Properties predicted by machine learning for known or invented materials:

[ML-r2SCAN+rVV10] triclinic AgNa7Cl8 [P1]: vibrational Helmholtz free energy at 600 K = -179 meV atom⁻¹
[ML-r²SCAN] rhombohedral PtNi2La6N [R3]: lowest bulk plasmon energy = 10.8 eV
[ML-r²SCAN] rhombohedral Gd2GeB8O17 [R3]: c-axis hole effective mass = 8.0 m₀
[ML-r2SCAN+rVV10] amorphous As42S42Se16 (remark: a learned potential made the glass): average CN = 2.4
[ML-r2SCAN+U] orthorhombic Rh2O3F [Imma]: fraction of incident sunlight absorbed by an opaque specimen = 67.1 %
[ML-r2SCAN+rVV10] monoclinic NaSn2O6H3 [Cm]: E_coh with spin-orbit coupling = 4.29 eV/atom
[ML-r²SCAN] cubic RuVTaSi [F-43m]: longitudinal sound velocity = 5.83 km/s
[ML-r²SCAN] cubic Cd3Be3GePN [P-43m]: absorption cross section per unit volume of a small sphere in water from 400 to 700 nm = 9.3 μm²/μm³
[ML-r²SCAN] SrNiGe [Pnma]: interband ε_2 averaged over 800–2500 nm = 27.4
[ML-r²SCAN] monoclinic Zn9Zr [C2/m]: ε_2^inter(0.5 eV) = 54
[ML-r²SCAN] orthorhombic Zn15Mg7Sr18 [Imm2]: ħω_p,min = 1.66 eV
[ML-r²SCAN] rhombohedral Al4ZnMgO8 [R3m]: vibrational Helmholtz free energy at 200 K = 81.0 meV atom⁻¹